Rough figures, taken from calculations and perturbed at random

When an empty O lattice site and the V_O defect side by side in monoclinic ZrO2 (P21/c) is calculated with approximate HSE06, the binding energy (positive if they attract) (v_O(+2) + v_O(+2) → v_O–v_O(+4)) is -0.75 eV.

When the Cd_Ga-Ge_Ga complex in wurtzite GaN (P63mc) is calculated with approximate HSE06, the binding energy (positive if they attract) (Cd_Ga(0) + Ge_Ga(+1) → Cd_Ga–Ge_Ga(+1)) is -0.11 eV.